Estimates for ideal, clean interfaces

Within ML-estimated r2SCAN+rVV10, orthorhombic AuSn4(110) on top of cubic vanadium nitride (100) is found to have a separation work of 0.9 J m-2.

Within ML-estimated r2SCAN+rVV10, a titanium aluminide (101)/Al-terminated aluminum diboride (0001) (aluminium diboride structure) stack (remark: this method has passed no lab check, and failed one on pairs that react) is found to have an ideal work of separation (W_sep) of 3.2 J m-2.

tetragonal iridium oxide (110) on top of tetragonal K2HgO2(001) was studied in ML-estimated r2SCAN+rVV10 (remark: this method failed a lab check: work of separation), where its separation work equals 0.7 J m-2.

orthorhombic chromium tetraboride (100) on top of tantalum nitride (10-10) [P-62m] was studied in ML-estimated r2SCAN+rVV10, where its separation work equals 6.7 J m-2.

Within ML-estimated r2SCAN+rVV10, Rh(111) on ZrSi(210) (FeB structure) (remark: this method has passed no lab check, and failed one on pairs that react) is found to have an ideal work of separation (W_sep) of 4.4 J m-2.

cubic nickel(100) on top of hexagonal tantalum diboride (10-11) was studied in ML-estimated r2SCAN+rVV10, where its separation work equals 4.1 J m-2.

Within ML-estimated r2SCAN+rVV10, orthorhombic nickel monoboride (010) on top of cubic barium fluoride (110) (remark: this method failed a lab check: work of separation) is found to have a separation work of 0.5 J m-2.

Within ML-estimated r2SCAN+rVV10, cubic scandium antimonide (100) on top of orthorhombic Cu3Al(021) is found to have a separation work of 1.8 J m-2.

hexagonal tantalum digermanide (0001) on top of trigonal thulium oxysulfide (0001) was studied in ML-estimated r2SCAN+rVV10 (remark: this method failed a lab check: work of separation), where its separation work equals 1.6 J m-2.

Within ML-estimated r2SCAN+rVV10, tetragonal Hf5Te4(110) on top of hexagonal tungsten mononitride (0001) is found to have a separation work of 3.1 J m-2.

Within ML-estimated r2SCAN+rVV10, cubic strontium titanate (100) on top of cubic lithium sulfide (110) is found to have a separation work of 1.1 J m-2.

Cmce Bi2TeO6(110) on R-3m CuGaO2(01-12) was studied in ML-estimated r2SCAN+rVV10, where its separation work equals 1 J m-2.

hexagonal ThNi2(0001) on top of cubic lead sulfide (100) was studied in ML-estimated r2SCAN+rVV10 (remark: this method failed a lab check: work of separation), where its separation work equals 2.1 J m-2.

Within ML-estimated r2SCAN+rVV10, orthorhombic yttrium monosilicide (010) on top of monoclinic zirconium trisulfide (001) (remark: this method failed a lab check: work of separation) is found to have a separation work of 1.8 J m-2.

Within ML-estimated r2SCAN+rVV10, tetragonal TiGa3(101) on top of cubic HoTl(111) is found to have a separation work of 2.6 J m-2.

hexagonal LaCu2(10-10) on top of hexagonal yttrium diboride (10-10) was studied in ML-estimated r2SCAN+rVV10, where its separation work equals 3.9 J m-2.

Within ML-estimated r2SCAN+rVV10, a titanium aluminide (101)/beryllium aluminate (100) (olivine structure) stack (remark: this method failed a lab check: a work of adhesion's change between two substrates) is found to have an ideal work of separation (W_sep) of 1.9 J m-2.

orthorhombic Y3Ge5(001) on top of cubic yttrium phosphide (100) was studied in ML-estimated r2SCAN+rVV10, where its separation work equals 1.1 J m-2.

Within ML-estimated r2SCAN+rVV10, orthorhombic titanium digermanide (001) on top of tetragonal Cu2CdGeTe4(001) (remark: this method failed a lab check: work of separation) is found to have a separation work of 1.2 J m-2.

an Al3Sc(111)/zirconium silicate (101) (zircon structure) stack was studied in ML-estimated r2SCAN+rVV10 (remark: this method failed a lab check: a work of adhesion's change between two substrates), where its ideal work of separation (W_sep) equals 1.3 J m-2.

tetragonal TaRu(101) on top of cubic cobalt aluminide (100) was studied in ML-estimated r2SCAN+rVV10, where its separation work equals 5.5 J m-2.

Within ML-estimated r2SCAN+rVV10, cubic aluminum(100) on top of cubic scandium monosulfide (100) is found to have a separation work of 1.1 J m-2.

tetragonal Ta4N5(100) on top of rhombohedral KSmS2(0001) was studied in ML-estimated r2SCAN+rVV10 (remark: this method failed a lab check: work of separation), where its separation work equals 1 J m-2.

Within ML-estimated r2SCAN+rVV10, cubic trivanadium silicide (111) on top of hexagonal zinc oxide (0001)A (remark: this method failed a lab check: work of separation) is found to have a separation work of 4 J m-2.